Estimates for ideal, clean interfaces

compound, method, remark, interfacial work of separation [J/m^2]
TaB₂(101̄1) [P6/mmm]/HfMo₂(110) [Fd3̄m] interface, ML-estimated r2SCAN+rVV10, -, 4.41
Pm-3m ScRh3(111) on P-6m2 WN(0001), ML-estimated r2SCAN+rVV10, -, 6.34
VTc(111) [Pm3̄m]/LaSe(100) [Fm3̄m] interface, ML-estimated r2SCAN+rVV10, -, 2.18
4H SiC(0001)A/Cu₂O(111) [Pn3̄m] interface, ML-estimated r2SCAN+rVV10, -, 2.83
ZrS(001) [P4/nmm]/AlInP₂(001) [P4̄m2] [zincblende (100)] interface, ML-estimated r2SCAN+rVV10, this method failed a lab check: work of separation, 0.43
Fdd2 PtF4(010) on P2/c InNbO4(010), ML-estimated r2SCAN+rVV10, -, 1.02
Pm-3m YAg(100) on Cmcm TiSi2(001), ML-estimated r2SCAN+rVV10, -, 2.78
ScB₂(101̄1) [P6/mmm]/RuAl(110) [Pm3̄m] interface, ML-estimated r2SCAN+rVV10, -, 3.98